Surrogate-model predictions

ML-estimated r2SCAN+rVV10 run on film of Nb2Se(001) on La2O2Se(0001) (remark: this method failed a lab check: work of separation) finished: interfacial work of separation = 0.95 J m-2
ML-estimated r2SCAN+rVV10 run on film of NbGa3(001) on TbHg(110) finished: interfacial work of separation = 2.53 J m-2
ML-estimated r2SCAN+rVV10 run on film of Mo2N(001) on TaGe2(0001) finished: interfacial work of separation = 3.44 J m-2
ML-estimated r2SCAN+rVV10 run on film of CaAg(111) on TaS2(0001) finished: interfacial work of separation = 2.13 J m-2
ML-estimated r2SCAN+rVV10 run on film of LiTl(110) on HfN(100) finished: interfacial work of separation = 1.33 J m-2
ML-estimated r2SCAN+rVV10 run on film of LaPt2(100) on Pd7Se2(10-1) finished: interfacial work of separation = 3.39 J m-2
ML-estimated r2SCAN+rVV10 run on film of RuO2(110) on WSi2(001) finished: interfacial work of separation = 3.56 J m-2
ML-estimated r2SCAN+rVV10 run on film of Pt2Si(112) on Ta2Si(211) finished: interfacial work of separation = 3.74 J m-2
ML-estimated r2SCAN+rVV10 run on film of Co2FeAl(111) on PtAl(110) finished: interfacial work of separation = 3.73 J m-2
ML-estimated r2SCAN+rVV10 run on Cmcm LaRh(111) on Cmcm YGe(111) finished: interfacial work of separation = 1.9 J m-2
ML-estimated r2SCAN+rVV10 run on film of ScPO4(110) on KO(111) finished: interfacial work of separation = 0.44 J m-2
ML-estimated r2SCAN+rVV10 run on film of Co2MnSi(110) on Ta2C(01-11) finished: interfacial work of separation = 3.82 J m-2
ML-estimated r2SCAN+rVV10 run on Imm2 Cu2SnTe3(121) on R-3 ZnSnF6(01-12) (remark: this method failed a lab check: work of separation) finished: interfacial work of separation = 0.52 J m-2
ML-estimated r2SCAN+rVV10 run on R-3m RbTmO2(0001) on Pbcm TlF(001) finished: interfacial work of separation = 0.31 J m-2
ML-estimated r2SCAN+rVV10 run on film of Nb3Te(111) on MgB4(100) (remark: this method failed a lab check: work of separation) finished: interfacial work of separation = 2.89 J m-2
ML-estimated r2SCAN+rVV10 run on film of Ba3SnO(110) on Cu2GeSe3(010) (remark: this method failed a lab check: work of separation) finished: interfacial work of separation = 1.6 J m-2
ML-estimated r2SCAN+rVV10 run on film of V5Si3(101) on YbIn(111) finished: interfacial work of separation = 2.84 J m-2
ML-estimated r2SCAN+rVV10 run on film of monoclinic Ga2O3(100) on BaZnO2(01-12) finished: interfacial work of separation = 1.41 J m-2
ML-estimated r2SCAN+rVV10 run on film of β-W(111) on Ra(110) finished: interfacial work of separation = 1.95 J m-2
ML-estimated r2SCAN+rVV10 run on P-3m1 TiSe2(0001) on Cmcm AgCuS(010) (remark: this method failed a lab check: work of separation) finished: interfacial work of separation = 0.24 J m-2
ML-estimated r2SCAN+rVV10 run on film of FePt(100) on InGaN2(010) [wurtzite (10-10)] (remark: this method failed a lab check: work of separation) finished: interfacial work of separation = 2.43 J m-2
ML-estimated r2SCAN+rVV10 run on film of Rh(111) on Nb2C(100) finished: interfacial work of separation = 4.38 J m-2
ML-estimated r2SCAN+rVV10 run on P41212 TeO2(110) on Im-3 IrAs3(110) finished: interfacial work of separation = 1.14 J m-2
ML-estimated r2SCAN+rVV10 run on film of NbB2(10-11) on Rh(110) finished: interfacial work of separation = 4.32 J m-2